Output of a DFT surrogate for real and hypothetical materials:

Calculations on the rubidium lithium zirconium oxide RbLiZrO3 [R3, rhombohedral] with ML-r2SCAN shifted to the HSE06 gap yield an absorption threshold for vertical transitions at α = 10 μm⁻¹ of 6.33 eV.

With ML-r2SCAN+rVV10 shifted to the HSE06 gap, we obtain for the potassium gallium tin selenide KGaSnSe4 [I-4, tetragonal] an absorption threshold for vertical transitions at α = 10 μm⁻¹ of 3.13 eV.

With ML-r2SCAN+rVV10 shifted to the HSE06 gap, we obtain for Nb3TeCl7 [P3m1, trigonal] an absorption threshold for vertical transitions at α = 10 μm⁻¹ of 1.77 eV.

With ML-r2SCAN+rVV10 shifted to the HSE06 gap, we obtain for the cesium technetium osmium chloride Cs4TcOsCl12 [Fm-3m, cubic] an absorption threshold for vertical transitions at α = 10 μm⁻¹ of 3.14 eV.

With ML-r2SCAN shifted to the HSE06 gap with spin–orbit coupling, we obtain for the silver calcium oxide Ag2Ca2O3 [I213, cubic] an absorption threshold for vertical transitions at α = 10 μm⁻¹ of 3.29 eV.

With ML-r2SCAN+rVV10 shifted to the HSE06 gap, we obtain for C9H14BrN [P21] an absorption threshold for vertical transitions at α = 10 μm⁻¹ of 5.30 eV.

Calculations on the mercury zinc selenide HgZnSe2 [C2/c, monoclinic] with ML-r2SCAN shifted to the HSE06 gap yield an absorption threshold for vertical transitions at α = 10 μm⁻¹ of 2.81 eV.

Calculations on RbPbF3 (rubidium lead fluoride) [P321, trigonal] with ML-r2SCAN+rVV10 shifted to the HSE06 gap yield an absorption threshold for vertical transitions at α = 10 μm⁻¹ of 5.53 eV.

Calculations on HfHSBr [I4/m, tetragonal] with ML-r2SCAN+rVV10 shifted to the HSE06 gap yield an absorption threshold for vertical transitions at α = 10 μm⁻¹ of 3.70 eV.

Calculations on Cr4HSe4IBr2 [P-1, triclinic] with ML-r2SCAN+rVV10 shifted to the HSE06 gap yield an absorption threshold for vertical transitions at α = 10 μm⁻¹ of 1.99 eV.

Calculations on Fe2Si4Mo3O18 [P21/m] with ML-r2SCAN shifted to the HSE06 gap yield an absorption threshold for vertical transitions at α = 10 μm⁻¹ of 2.61 eV.

With ML-r2SCAN+rVV10 shifted to the HSE06 gap, we obtain for Zn2SnSiAs4 [I-4] an absorption threshold for vertical transitions at α = 10 μm⁻¹ of 2.31 eV.

Calculations on FrSrSbS4 [P21/m] with ML-r2SCAN+rVV10 shifted to the HSE06 gap yield an absorption threshold for vertical transitions at α = 10 μm⁻¹ of 3.70 eV.

With ML-r2SCAN+U+rVV10 shifted to the HSE06 gap, we obtain for the magnesium vanadium chloride MgV2Cl6 [C2/m, monoclinic] an absorption threshold for vertical transitions at α = 10 μm⁻¹ of 5.88 eV.

With ML-r2SCAN+rVV10 shifted to the HSE06 gap, we obtain for CsKRbLuSbAs [P1, triclinic] an absorption threshold for vertical transitions at α = 10 μm⁻¹ of 2.38 eV.

With ML-r2SCAN+rVV10 shifted to the HSE06 gap, we obtain for the potassium silver cadmium sulfide KAgCdS2 [P2/c, monoclinic] an absorption threshold for vertical transitions at α = 10 μm⁻¹ of 3.93 eV.

Calculations on the potassium rubidium iodide KRb2I3 [P-3m1, trigonal] with ML-r2SCAN shifted to the HSE06 gap with spin–orbit coupling yield an absorption threshold for vertical transitions at α = 10 μm⁻¹ of 5.47 eV.

Calculations on C15H17F2GdCu2 [P21, monoclinic] with ML-r2SCAN+rVV10 shifted to the HSE06 gap yield an absorption threshold for vertical transitions at α = 10 μm⁻¹ of 4.46 eV.

Calculations on the calcium magnesium molybdenum nitride Ca2MgMoN4 [Pmmn, orthorhombic] with ML-r2SCAN shifted to the HSE06 gap yield an absorption threshold for vertical transitions at α = 10 μm⁻¹ of 3.67 eV.

With ML-r2SCAN shifted to the HSE06 gap, we obtain for K3CaPu2O9 [Cm] an absorption threshold for vertical transitions at α = 10 μm⁻¹ of 2.92 eV.

Calculations on CaFe2Ni3Sb2O12 [R3, rhombohedral] with ML-r2SCAN+U shifted to the HSE06 gap yield an absorption threshold for vertical transitions at α = 10 μm⁻¹ of 3.82 eV.

With ML-r2SCAN shifted to the HSE06 gap, we obtain for ZnAs4 [P21/c] an absorption threshold for vertical transitions at α = 10 μm⁻¹ of 1.71 eV.

Calculations on MnBiF6 [R-3m] with ML-r2SCAN shifted to the HSE06 gap yield an absorption threshold for vertical transitions at α = 10 μm⁻¹ of 3.86 eV.

Calculations on the iridium tantalum telluride Ir3TaTe4 [P-43m, cubic] with ML-r2SCAN+rVV10 shifted to the HSE06 gap yield an absorption threshold for vertical transitions at α = 10 μm⁻¹ of 1.60 eV.